Estimates, from a fitted model

Using TiSb3S? Its ML-estimated electrical resistivity is 160 μΩ cm.